Surrogate-model predictions for materials that may not exist (not calculations).

At the ML-r2SCAN+rVV10 level, the (100) surface of Mg5Si2P6 (space group Pbam) shows a mean of the two principal surface stresses (tension positive) of 0.37 N/m.
According to ML-r2SCAN, the (120) surface of TaSi2Ge2 (space group Pnnm) has a mean of the two principal surface stresses (tension positive) of 1.33 N/m.
At the ML-r2SCAN level, tetragonal Fe4Pd(110) surface (space group #87) shows a mean of the two principal surface stresses (tension positive) of 1.95 N/m.
At the ML-r2SCAN level, trigonal SbScTiO6(10-12) surface (space group #163) shows a mean of the two principal surface stresses (tension positive) of 0.86 N/m.
At the ML-r2SCAN level, the (001) surface of TiZn (space group Pmma) shows a mean of the two principal surface stresses (tension positive) of 1.40 N/m.
According to ML-r2SCAN, tetragonal SrPdSnGe2(100) surface (space group #107) has a mean of the two principal surface stresses (tension positive) of 1.32 N/m.
According to ML-r2SCAN, orthorhombic Ba2WO5(100) surface (space group #62) has a mean of the two principal surface stresses (tension positive) of 0.47 N/m.
According to ML-r2SCAN+rVV10, tetragonal Se4P2O(101) surface (space group #139) has a mean of the two principal surface stresses (tension positive) of 0.07 N/m.
At the ML-r2SCAN level, monoclinic Au3Mg8(110) surface (space group #15) shows a mean of the two principal surface stresses (tension positive) of 0.89 N/m.
According to ML-r2SCAN+U, monoclinic Mn(PrCl4)Cl(100) surface (space group #15) has a mean of the two principal surface stresses (tension positive) of 0.32 N/m.
According to ML-r2SCAN+rVV10, the (110) surface of cubic scandium antimonide (ScSb) (space group #225) has a mean of the two principal surface stresses (tension positive) of 1.01 N/m.
According to ML-r2SCAN, trigonal CaIn2O2(10-11) surface (space group #164) has a mean of the two principal surface stresses (tension positive) of 0.70 N/m.
At the ML-r2SCAN level, the (210) surface of BaO2 (space group Pna21) shows a mean of the two principal surface stresses (tension positive) of 0.76 N/m.
At the ML-r2SCAN level, the (100) surface of LaRhGe3 (space group Pm-3n) shows a mean of the two principal surface stresses (tension positive) of 1.65 N/m.
At the ML-r2SCAN level, tetragonal NdSeCl(001) surface (space group #129) shows a mean of the two principal surface stresses (tension positive) of 2.69 N/m.
According to ML-r2SCAN, the (001) surface of orthorhombic copper(II) metaphosphate (CuP2O6) (space group #53) has a mean of the two principal surface stresses (tension positive) of -0.06 N/m.
According to ML-r2SCAN, hexagonal Ce5HMg3(0001) surface (space group #193) has a mean of the two principal surface stresses (tension positive) of 0.35 N/m.
According to ML-r2SCAN, cubic Sc6ZrSe8(310) surface (space group #225) has a mean of the two principal surface stresses (tension positive) of 1.38 N/m.
At the ML-r2SCAN level, orthorhombic NbVMn2(013) surface (space group #51) shows a mean of the two principal surface stresses (tension positive) of 0.68 N/m.
According to ML-r2SCAN, the (01-12) surface of rhombohedral elemental silver (Ag) (space group #166) has a mean of the two principal surface stresses (tension positive) of 0.97 N/m.
At the ML-r2SCAN level, orthorhombic YMnIn2(010) surface (space group #63) shows a mean of the two principal surface stresses (tension positive) of 0.55 N/m.
According to ML-r2SCAN, monoclinic RaIrO3(100) surface (space group #12) has a mean of the two principal surface stresses (tension positive) of 0.28 N/m.
According to ML-r2SCAN, tetragonal Sc17Al6In3Ga3Ru3(112) surface (space group #123) has a mean of the two principal surface stresses (tension positive) of 1.35 N/m.
At the ML-r2SCAN level, the (010) surface of orthorhombic magnesium cyanamide (MgCN2) (space group #33) shows a mean of the two principal surface stresses (tension positive) of -0.36 N/m.